Approximate values from a learned model for known or invented materials (not calculations):

Calculations on Mg8Ga3IrPd2(010) surface (space group C2/m) with ML-DFT (r2SCAN) yield a work function Φ of 3.87 eV.
With ML-hybrid DFT (HSE06), we obtain for YTa(PO4)2 (space group C2) an estimated band gap of 2.19 eV.
Calculations on (In,Nb)Ox-inserted amorphous SiO2/HfO2 (inserted cations: 75% In, 25% Nb) with ML-DFT (r2SCAN) (remark: a learned potential made the glass; this method failed a lab check; the HfO2 is largely crystalline) yield a Vth shift of -0.121 V.
Calculations on LaRhAuGa2 (space group C222) with ML-DFT (r2SCAN) yield a modulus of rigidity of 30.8 GPa.
With ML-DFT (r2SCAN), we obtain for ScRuIrGa (space group F-43m) a plasma energy ħω_p of 5.46 eV.
Calculations on BaGe6 on a c-BN (110) substrate with ML-DFT (r2SCAN) yield an interfacial energy of 2.98 J m-2.
With ML-DFT (r2SCAN), we obtain for Be5Au on a ZnTe (001) substrate an interfacial energy of 0.98 J m-2.
With ML-DFT (r2SCAN), we obtain for (SiO2)0.621(Ta2O5)0.248(La2O3)0.131 glass (remark: a learned potential made the glass) an estimated Eg (with band tails) of 4.01 eV.
With ML-r2SCAN+rVV10, we obtain for a Na (110)/andalusite-structured Al2SiO5 (101) stack (remark: this method failed a lab check) an interfacial work of separation of 0.66 J m-2.
With ML-DFT (r2SCAN), we obtain for Sr3Rh4Sb4 (space group Immm) a heat of formation of -0.79 eV/atom.
With ML-r2SCAN+rVV10 with HSE06 band edges, we obtain for P63/mmc Ti2AlC(0001) on Cmcm Sr2Ta2O7(010) (remark: this method failed a lab check) a Schottky barrier height for electrons of -0.09 eV.
With an ML model of the study of a defect (r2SCAN, against HSE06's band edges, with one trapped carrier's self-interaction removed), we obtain for P at an interstitial site in lanthanum tantalate (space group P21/c) (remark: further charges may be stable) a ΔHf of the defect at EF = E_VBM + Eg/2 in its most favorable growth limit of -0.71 eV.
With ML-r2SCAN+rVV10 with HSE06 band edges, we obtain for a Ni (001)/litharge-structured PbO (001) stack a Schottky barrier height for electrons of 0.73 eV.
With ML-hybrid DFT (HSE06), we obtain for Hf14ZrWO32 (space group P1) an estimated band gap of 2.59 eV.
With ML-DFT (r2SCAN), we obtain for (Al,Mg)Ox-inserted amorphous SiO2/HfO2 (inserted cations: 50% Al, 50% Mg) (remark: a learned potential made the glass; this method failed a lab check; the HfO2 is largely crystalline) a Vth shift of -0.129 V.
With ML-r2SCAN+rVV10, we obtain for the (110) surface of C6H8N4S (space group P21/c) an ionization potential (IP) of 5.56 eV.
With ML-r2SCAN with HSE06 band edges, we obtain for Sb on Ge's site in CaGe4O9 (space group C2) (remark: further charges may be stable) a (+1/0) level relative to the valence band maximum of 4.19 eV.
Calculations on In0.5625Al0.0625Ga0.375P/Si0.0625Ge0.9375 on Si0.25Ge0.75(001) with ML-HSE06+SOC (remark: this method failed a lab check) yield a valence band offset of In0.5625Al0.0625Ga0.375P with respect to Si0.0625Ge0.9375 of -0.93 eV.
With ML-r2SCAN+rVV10 with HSE06 band edges, we obtain for rhombohedral In6WO12 (0001)/trigonal ZrS2 (0001) a valence band offset of In6WO12 with respect to ZrS2 of -0.71 eV.
With ML-DFT (r2SCAN), we obtain for Ta4TiGeH2(103) surface (space group I4/mcm) a surface energy σ of 2.32 J m-2.
Calculations on Er2Pt on a ZnS (001) substrate with ML-r2SCAN with HSE06 band edges (remark: this method failed a lab check; 4f levels left out) yield a Schottky barrier height for electrons of 0.74 eV.
Calculations on TiCo3B2 (space group P6/mmm) with ML-DFT (r2SCAN) yield an average linear thermal expansion coefficient at 300 K of 7.8 ×10⁻⁶ K⁻¹.
Calculations on (Ta2O5)0.319(SrO)0.611(Y2O3)0.069 glass with ML-r2SCAN+rVV10 (remark: a learned potential made the glass) yield a per-atom formation energy of -3.30 eV/atom.
With ML-DFT (r2SCAN), we obtain for Hf2Ni on a diamond (110) substrate an interfacial energy of 2.91 J m-2.